Estimates, from a fitted model

Property summary for Cd8Fe2PtO12: ML-estimated volume per atom, 12.36 Å³.